- cubic zirconium pyrovanadate (Pa-3), Zr vacancy: ML-HSE (remark: further charges may be stable) trap level E_t − E_v (+/0) 1.53 eV
- KCuS (Pnma), Mg on Cu's site: ML-HSE (remark: further charges may be stable) trap level E_t − E_v (+/0) 1.99 eV
- La3MnGaS7 (Cm), Al atom occupying a La lattice site: ML-HSE (remark: further charges may be stable) trap level E_t − E_v (+/0) 0.37 eV
- Mn2SnO4 (manganese orthostannate) (Imma), antisite Sn on the Mn sublattice: ML-DD-RSH-CAM (remark: further charges may be stable) trap level E_t − E_v (+/0) 2.87 eV
- Cu3SbTe3 (C2/c), native Cu interstitial: ML-HSE (remark: further charges may be stable) trap level E_t − E_v (+/0) 0.63 eV
- Mg4P6N12S (I-43m), C atom occupying a N lattice site: ML-HSE (remark: further charges may be stable) trap level E_t − E_v (+/0) 0.70 eV
- La4Ti2O7Se3 (I41/amd), Se vacancy: ML-HSE (remark: further charges may be stable) trap level E_t − E_v (+/0) 2.04 eV
- Na2Se (disodium selenide) (Fm-3m), Mn interstitial defect: ML-DD-RSH-CAM (remark: further charges may be stable) trap level E_t − E_v (+/0) 3.78 eV
- InSiTe (R-3m), N atom occupying a Te lattice site: ML-r2SCAN+rVV10 with HSE06 band edges (remark: further charges may be stable) trap level E_t − E_v (+/0) 0.01 eV
- WS2 (tungsten(IV) sulfide) (P63/mmc), antisite W on the S sublattice: ML-HSE (remark: further charges may be stable) trap level E_t − E_v (+/0) 0.75 eV
- InAl2P3 (Cc), Si on Al's site: ML-r2SCAN with HSE06 band edges (remark: further charges may be stable) trap level E_t − E_v (+/0) 2.28 eV
- BaSm2PtO5 (P4/mbm), Zn atom occupying a Pt lattice site: ML-r2SCAN with HSE06 band edges (remark: further charges may be stable; 4f levels left out) trap level E_t − E_v (+/0) 0.51 eV
- MgO (magnesium monoxide), Cu atom occupying a Mg lattice site: ML-r2SCAN with HSE06 band edges (remark: further charges may be stable) trap level E_t − E_v (+/0) 1.73 eV
- MgSiP2 (magnesium silicon diphosphide) (I-42d), antisite Si on the P sublattice: ML-r2SCAN with HSE06 band edges (remark: further charges may be stable) trap level E_t − E_v (+/0) 0.52 eV
- RbH2I3O9 (P1), Cl atom occupying an O lattice site: ML-HSE (remark: further charges may be stable) trap level E_t − E_v (+/0) 2.55 eV
- YCuO2 (R-3m), F atom occupying an O lattice site: ML-HSE (remark: further charges may be stable) trap level E_t − E_v (+/0) 2.63 eV